Output of a DFT surrogate for possibly hypothetical materials (not calculations)

When cubic Tl4MgCl6 (Im-3m) is calculated with ML-r2SCAN+rVV10, the bulk modulus is 27.3 GPa.

When trigonal HfIn8 (P-31m) is calculated with ML-r2SCAN+rVV10, the bulk modulus is 58 GPa.